Surrogate-model predictions

According to ML-predicted r²SCAN+rVV10, rhombohedral Ni3Se2(10-11) with a cubic LiZn(110) overlayer has a W_sep of 1.55 J/m2.
At the ML-predicted r²SCAN+rVV10 level, tetragonal ThOSe(001) with a tetragonal ZrAl3(001) overlayer (remark: this method failed a lab check: work of separation) shows a W_sep of 1.01 J/m2.
At the ML-predicted r²SCAN+rVV10 level, orthorhombic NbB(111) with a rhombohedral Bi(0001) overlayer shows a W_sep of 1.55 J/m2.
According to ML-predicted r²SCAN+rVV10, tetragonal ZrS(001) with a hexagonal SrPd5(0001) overlayer has a W_sep of 2.01 J/m2.
At the ML-predicted r²SCAN+rVV10 level, P-62m Pt2Ge(10-10) on P-3m1 TiS2(0001) (remark: this method failed a lab check: work of separation) shows a W_sep of 1.04 J/m2.
According to ML-predicted r²SCAN+rVV10, orthorhombic SrZnO2(001) with a cubic Ta(110) overlayer (remark: this method failed a lab check: work of separation) has a W_sep of 3.45 J/m2.
According to ML-predicted r²SCAN+rVV10, Pnma Ca2Sn(001) on P42/nmc ZrO2(001) has a W_sep of 1.18 J/m2.
According to ML-predicted r²SCAN+rVV10, cubic ThTe(110) with a hexagonal WN(0001) overlayer has a W_sep of 4.15 J/m2.